WCo7 in C2/m was studied in ML-r²SCAN, where its shear modulus equals 98 GPa.

YInSe₂ in R3̄m was studied in ML-r²SCAN+rVV10, where its shear modulus equals 25.1 GPa.

Ga₄FeCuGe₁₅Pt₁₀ in I4/mmm was studied in ML-r²SCAN, where its shear modulus equals 40.8 GPa.

CuSeBrCl₄ in C2 was studied in ML-r²SCAN+U+rVV10, where its shear modulus equals 8.6 GPa.

U₂Zr₇C₅O₄ in Immm was studied in ML-r²SCAN, where its shear modulus equals 120 GPa.

Within ML-r²SCAN+rVV10, Pd₂AuGa in P4/mmm is found to have a shear modulus of 53 GPa.

Within ML-r²SCAN, Ba₂Ni₂GeN in Immm is found to have a shear modulus of 25.3 GPa.

Within ML-r²SCAN, HfMoAg in P4/nmm is found to have a shear modulus of 70 GPa.